ML-DFT (r2SCAN) gives Pd7ZnAs2 (I4/mmm) a plasma energy of 4.51 eV. ML-r2SCAN+rVV10 gives the (001) surface of OsOF2 (Immm) (from the bulk band edges) an ionization potential of 6.65 eV. ML-DFT (r2SCAN) predicts that tetragonal SrSO4 (I41/a) has an average linear thermal expansivity at T = 300 K of 14.4 10⁻⁶/K. ML-hybrid DFT (HSE06) predicts that triclinic NH4TlBr3 (P1) has an estimated electronic band gap of 1.91 eV. ML-r2SCAN+U gives rhombohedral Y6PuO12 (R-3) a hole mass of 12.2 mₑ. an ML model of a dielectric-dependent hybrid with spin–orbit coupling predicts that β-Ga2O3/β-AlGaO3 on β-Al0.75In0.25GaO3(−201) (remark: this method failed a lab check) has a valence band offset ΔE_v (positive if lower in β-AlGaO3) of 0.18 eV. ML-r2SCAN+rVV10 with HSE06 band edges predicts that trigonal Mg3Nb6O11 (11-20) on SiC (110) (F-43m) has a valence band offset ΔE_v (positive if lower in SiC) of 1.12 eV. ML-HSE06 with spin–orbit coupling predicts that InxAl1−xAs (x = 0.0625)/In0.1875Al0.3125Ga0.5As on InP(001) (remark: this method failed a lab check) has a valence band offset ΔE_v (positive if lower in In0.1875Al0.3125Ga0.5As) of -0.31 eV. ML-DFT (r2SCAN) gives a (110) slab of tetragonal CaZn2Al2N4 (P4/m) an ionization potential of 3.11 eV. ML-hybrid DFT (HSE06) gives tetragonal Ba2NiO3F (I4mm) an estimated electronic band gap of 0.04 eV. ML-DFT (r2SCAN) predicts that a (110) slab of orthorhombic Pb7In16SnO40 (Fmm2) has a surface formation energy of 1.01 J m-2. ML-r2SCAN+rVV10 gives monolayer BiOBr on Cu3Au(111) a W_ad (unrelaxed) of 0.41 J m-2.